A fitted model's guesses for possibly hypothetical materials (not calculations).

ML-HSE06 + SOC run on InGaN (In fraction 0.125)/AlGaN (Al fraction 0.25), coherently strained to (10−10)-oriented GaN (remark: this method failed a lab check) finished: electron barrier from the first layer into the second = 0.56 eV